Estimates for ideal, clean interfaces

* Pd$_3$Sn(100) (Pm$\bar{3}$m)/Ti$_3$AlC(100) (Pm$\bar{3}$m) stack: estimated r2SCAN+rVV10 work of separation 4.86 J/m²
* LaPt$_2$(100) (Fd$\bar{3}$m)/CsH(100) (Fm$\bar{3}$m) stack: estimated r2SCAN+rVV10 (remark: this method failed a lab check: work of separation) work of separation 1.01 J/m²
* TmAu(110) (Pm$\bar{3}$m)/RbAlF$_4$(001) (P4/mbm) stack: estimated r2SCAN+rVV10 (remark: this method failed a lab check: work of separation) work of separation 0.3 J/m²
* I-4 Cu2ZnSnS4(100) on I-4 ZnGa2Se4(100): estimated r2SCAN+rVV10 work of separation 1.08 J/m²
* Cmcm Gd3NbO7(010) on F-43m ZnS(100): estimated r2SCAN+rVV10 work of separation 1.02 J/m²
* Im-3m Nb(110) on Fd-3m HfMo2(100): estimated r2SCAN+rVV10 work of separation 4.44 J/m²
* BaNb$_7$O$_9$(001) (P4/mmm)/MoTe$_2$(0001) (P6$_3$/mmc) stack: estimated r2SCAN+rVV10 (remark: this method failed a lab check: work of separation) work of separation 0.67 J/m²
* AgMg(110) on Zr-ended CaZrO3(010) (orthorhombic perovskite structure): estimated r2SCAN+rVV10 (remark: this method failed a lab check: a work of adhesion's change between two substrates) work of separation 1.1 J/m²
* LaRh(010) (Cmcm)/Ta$_2$B(001) (I4/mcm) stack: estimated r2SCAN+rVV10 work of separation 3.07 J/m²
* interface between Li(110) and La$_2$SiO$_5$($\bar{1}$01): estimated r2SCAN+rVV10 (remark: this method failed a lab check: a work of adhesion's change between two substrates) work of separation 0.94 J/m²
* YB$_2$(10$\bar{1}$1) (P6/mmm)/HfIr$_3$(110) (Pm$\bar{3}$m) stack: estimated r2SCAN+rVV10 work of separation 4.37 J/m²
* Pm-3m SrTiO3(110) on R-3 CaSnO3(10-14): estimated r2SCAN+rVV10 work of separation 1.93 J/m²
* Cu$_2$SnTe$_3$(101) (Imm2)/RbSmSe$_2$(0001) (R$\bar{3}$m) stack: estimated r2SCAN+rVV10 (remark: this method failed a lab check: work of separation) work of separation 0.27 J/m²
* TmMg(100) (Pm$\bar{3}$m)/YPt$_2$(100) (Fd$\bar{3}$m) stack: estimated r2SCAN+rVV10 work of separation 3.74 J/m²
* PtGe$_2$(110) (Pnnm)/BaSnO$_3$(110) (Pm$\bar{3}$m) stack: estimated r2SCAN+rVV10 (remark: this method failed a lab check: work of separation) work of separation 1.6 J/m²
* Fm-3m LiI(110) on Fm-3m SrS(100): estimated r2SCAN+rVV10 work of separation 0.33 J/m²